Surrogate-model predictions

At the ML-r2SCAN+rVV10 level, Fm-3m YH2(111) on P63mc BeO(11-20) (remark: this method failed a lab check: work of separation) shows a work of separation of 0.9 J/m².
According to ML-r2SCAN+rVV10, Ti3Al (0001)/SiO2 (101) [I-42d] (remark: this method failed a lab check: work of separation) has a work of separation of 2.81 J/m².
According to ML-r2SCAN+rVV10, IrGe4 (0001)/TmIn3 (111) has a work of separation of 2.22 J/m².
According to ML-r2SCAN+rVV10, I4/mmm NbPd3(001) on Pna21 ZnCl2(100) (remark: this method failed a lab check: work of separation) has a work of separation of 1.52 J/m².
According to ML-r2SCAN+rVV10, WC (11-20)/Ti6O (0001) has a work of separation of 6.35 J/m².
According to ML-r2SCAN+rVV10, NiTe2 (0001)/V3S (110) has a work of separation of 1.72 J/m².
At the ML-r2SCAN+rVV10 level, Pm-3m MgPd(111) on P63/mmc Ru(10-10) shows a work of separation of 3.44 J/m².
According to ML-r2SCAN+rVV10, Al (100)/Ti2O (01-11) has a work of separation of 2.58 J/m².
At the ML-r2SCAN+rVV10 level, V3B4 (001)/hexagonal MoTe2 (0001) (remark: this method failed a lab check: work of separation) shows a work of separation of 1.79 J/m².
According to ML-r2SCAN+rVV10, P4/mmm CoPt(101) on P6/mmm SrPd5(10-10) has a work of separation of 3.18 J/m².
According to ML-r2SCAN+rVV10, Al3Sc (111)/SnO (001) (litharge type) (remark: this method failed a lab check: a work of adhesion's change between two substrates) has a work of separation of 0.75 J/m².
According to ML-r2SCAN+rVV10, KH (100)/tetragonal GeO2 (100) has a work of separation of 0.47 J/m².
According to ML-r2SCAN+rVV10, MnIr (110)/NbTe2 (10-1) has a work of separation of 1.85 J/m².
According to ML-r2SCAN+rVV10, cubic CuI (110)/BaZnF4 (010) has a work of separation of 0.36 J/m².
According to ML-r2SCAN+rVV10, Pm-3m Cu3Au(111) on R-3m TlBiTe2(01-12) (remark: this method failed a lab check: work of separation) has a work of separation of 1.26 J/m².
At the ML-r2SCAN+rVV10 level, Fm-3m NdTe(100) on Cmcm TiSi2(010) shows a work of separation of 1.78 J/m².
According to ML-r2SCAN+rVV10, Ta2Ni (101)/Sn (110) has a work of separation of 3.14 J/m².
At the ML-r2SCAN+rVV10 level, Pm-3m SrHg(100) on I4/mmm VNi3(101) shows a work of separation of 2.96 J/m².
At the ML-r2SCAN+rVV10 level, GaP (100)/GaAs (100) shows a work of separation of 2.56 J/m².
According to ML-r2SCAN+rVV10, Pbam Ti9Se2(010) on Pnma Cr3C(001) has a work of separation of 3.73 J/m².
At the ML-r2SCAN+rVV10 level, YSi (001)/CaTiO3 (010) (remark: this method failed a lab check: work of separation) shows a work of separation of 1.85 J/m².
According to ML-r2SCAN+rVV10, AgMg (110)/NiSi (111) (MnP type) (remark: this method has passed no lab check, and failed one on pairs that react) has a work of separation of 2.33 J/m².
At the ML-r2SCAN+rVV10 level, Ti3AlC (110)/IrF3 (10-14) (remark: this method failed a lab check: work of separation) shows a work of separation of 5.87 J/m².
At the ML-r2SCAN+rVV10 level, TaS3 (10-2)/CdO (100) (remark: this method failed a lab check: work of separation) shows a work of separation of 0.38 J/m².
According to ML-r2SCAN+rVV10, Ta2B (001)/HfRu (111) has a work of separation of 4.91 J/m².
According to ML-r2SCAN+rVV10, PdCoO2 (01-12)/MnO2 (110) (remark: this method failed a lab check: work of separation) has a work of separation of 2.29 J/m².
At the ML-r2SCAN+rVV10 level, PbSe (111)/SiC (100) [F-43m] shows a work of separation of 1.65 J/m².
According to ML-r2SCAN+rVV10, Ta (110)/CuInO2 (01-12) (remark: this method failed a lab check: work of separation) has a work of separation of 2.8 J/m².
According to ML-r2SCAN+rVV10, BaZrO3 (110)/NdScO3 (001) has a work of separation of 3.01 J/m².
At the ML-r2SCAN+rVV10 level, RuB2 (100)/Rb2Te (111) (remark: this method failed a lab check: work of separation) shows a work of separation of 0.58 J/m².
At the ML-r2SCAN+rVV10 level, CrB4 (100)/NaCl (100) (remark: this method failed a lab check: work of separation) shows a work of separation of 1.38 J/m².
According to ML-r2SCAN+rVV10, P63mc MgTe(10-10) on P63/mmc InGaO3(0001) has a work of separation of 0.7 J/m².